* GaSb/Hg0.25Mg0.75Se on GaSb(110): ML-HSE06 + spin-orbit coupling (remark: this method failed a lab check) E_v(first layer) - E_v(second layer) 1.81 eV
* interface of AlP₀.₅As₀.₅ with Ge₀.₂₅Si₀.₇₅, (110) orientation, at the in-plane lattice constant of GaAs: ML-HSE06 + spin-orbit coupling (remark: this method failed a lab check) E_v(first layer) - E_v(second layer) -0.83 eV
* interface of GaSb with In₀.₀₆₂₅Al₀.₂₅Ga₀.₆₈₇₅As₀.₃₇₅Sb₀.₆₂₅, (110) orientation, at the in-plane lattice constant of GaSb: ML-HSE06 + spin-orbit coupling (remark: this method failed a lab check) E_v(first layer) - E_v(second layer) 0.22 eV
* interface of Ga₀.₈₁₂₅In₀.₁₈₇₅As with In₀.₅Al₀.₅As₀.₅₆₂₅P₀.₄₃₇₅, (001) orientation, at the in-plane lattice constant of GaAs: ML-HSE06 + spin-orbit coupling (remark: this method failed a lab check) E_v(first layer) - E_v(second layer) 0.44 eV
* interface of Ga₀.₁₂₅In₀.₈₇₅As with GaAs, (001) orientation, at the in-plane lattice constant of GaAs: ML-HSE06 + spin-orbit coupling (remark: this method failed a lab check) E_v(first layer) - E_v(second layer) 0.31 eV
* In0.5Ga0.5As0.0625Sb0.9375/Zn0.75Cd0.25Te on GaSb(001): ML-HSE06 + spin-orbit coupling (remark: this method failed a lab check) E_v(first layer) - E_v(second layer) 0.79 eV
* In0.5625Ga0.4375As/MgS on GaAs(110): ML-HSE06 + spin-orbit coupling (remark: this method failed a lab check) E_v(first layer) - E_v(second layer) 2.54 eV
* interface of Ga₀.₃₁₂₅In₀.₆₈₇₅As with In₀.₄₃₇₅Al₀.₄₃₇₅Ga₀.₁₂₅As₀.₃₇₅P₀.₁₂₅Sb₀.₅, (110) orientation, at the in-plane lattice constant of InP: ML-HSE06 + spin-orbit coupling (remark: this method failed a lab check) E_v(first layer) - E_v(second layer) -0.26 eV
* interface of In₀.₈₇₅Al₀.₁₂₅P₀.₂₅Sb₀.₇₅ with CdS₀.₁₂₅Se₀.₂₅Te₀.₆₂₅, (001) orientation, at the in-plane lattice constant of CdTe: ML-HSE06 + spin-orbit coupling (remark: this method failed a lab check) E_v(first layer) - E_v(second layer) 0.67 eV
* GaAs0.25P0.75/Ge on MgS0.9375Te0.0625(110): ML-HSE06 + spin-orbit coupling (remark: this method failed a lab check) E_v(first layer) - E_v(second layer) -0.83 eV
* interface of GaAs with AlSb, (001) orientation, at the in-plane lattice constant of InP: ML-HSE06 + spin-orbit coupling (remark: this method failed a lab check) E_v(first layer) - E_v(second layer) -0.25 eV
* interface of Ge₀.₅Si₀.₅ with Ge₀.₁₈₇₅Si₀.₈₁₂₅, (001) orientation, at the in-plane lattice constant of Si₀.₂₅Ge₀.₇₅: ML-HSE06 + spin-orbit coupling (remark: this method failed a lab check) E_v(first layer) - E_v(second layer) 0.15 eV
* InAs0.875Sb0.125/Al0.875Ga0.125Sb on InAs(110): ML-HSE06 + spin-orbit coupling (remark: this method failed a lab check) E_v(first layer) - E_v(second layer) -0.13 eV
* interface of Ga₀.₈₁₂₅In₀.₁₈₇₅N with Al₀.₈₇₅In₀.₁₂₅N, (0001) orientation, at the in-plane lattice constant of GaN: ML-HSE06 + spin-orbit coupling (remark: this method failed a lab check) E_v(first layer) - E_v(second layer) 0.65 eV
* interface of GaSb₀.₃₁₂₅P₀.₆₈₇₅ with Al₀.₆₈₇₅In₀.₃₁₂₅P, (001) orientation, at the in-plane lattice constant of GaSb: ML-HSE06 + spin-orbit coupling (remark: this method failed a lab check) E_v(first layer) - E_v(second layer) 0.72 eV
* Si0.9375Ge0.03125Sn0.03125/Si0.25Ge0.75 on Si(110): ML-HSE06 + spin-orbit coupling (remark: this method failed a lab check) E_v(first layer) - E_v(second layer) -0.63 eV
* GaSb/In0.1875Al0.8125As on GaSb(001): ML-HSE06 + spin-orbit coupling (remark: this method failed a lab check) E_v(first layer) - E_v(second layer) 0.77 eV
* AlAs0.6875P0.3125/In0.9375Ga0.0625P on GaAs(001): ML-HSE06 + spin-orbit coupling (remark: this method failed a lab check) E_v(first layer) - E_v(second layer) -0.32 eV
* interface of Ga₀.₉₃₇₅Al₀.₀₆₂₅N with In₀.₁₂₅Al₀.₇₅Ga₀.₁₂₅N, (0001) orientation, at the in-plane lattice constant of ZnO: ML-HSE06 + spin-orbit coupling (remark: this method failed a lab check) E_v(first layer) - E_v(second layer) 0.30 eV
* interface of Al₀.₃₁₂₅In₀.₆₈₇₅P with Ge, (110) orientation, at the in-plane lattice constant of GaAs: ML-HSE06 + spin-orbit coupling (remark: this method failed a lab check) E_v(first layer) - E_v(second layer) -1.07 eV
* interface of Al₀.₇₅In₀.₂₅N with ZnO, (0001) orientation, at the in-plane lattice constant of AlN: ML-HSE06 + spin-orbit coupling (remark: this method failed a lab check) E_v(first layer) - E_v(second layer) -0.28 eV
* interface of Zn₀.₄₃₇₅Hg₀.₅₆₂₅S with Ga₀.₆₈₇₅Al₀.₃₁₂₅P, (110) orientation, at the in-plane lattice constant of In₀.₀₆₂₅Al₀.₉₃₇₅P: ML-HSE06 + spin-orbit coupling (remark: this method failed a lab check) E_v(first layer) - E_v(second layer) -0.24 eV
* interface of Sn₀.₀₉₃₇₅Ge₀.₉₀₆₂₅ with Ge₀.₆₈₇₅Si₀.₃₁₂₅, (001) orientation, at the in-plane lattice constant of Si: ML-HSE06 + spin-orbit coupling (remark: this method failed a lab check) E_v(first layer) - E_v(second layer) 0.54 eV
* interface of In₀.₆₂₅Al₀.₂₅Ga₀.₁₂₅As with In₀.₃₇₅Al₀.₁₈₇₅Ga₀.₄₃₇₅As₀.₅P₀.₅, (001) orientation, at the in-plane lattice constant of InAs₀.₂₅P₀.₇₅: ML-HSE06 + spin-orbit coupling (remark: this method failed a lab check) E_v(first layer) - E_v(second layer) -0.01 eV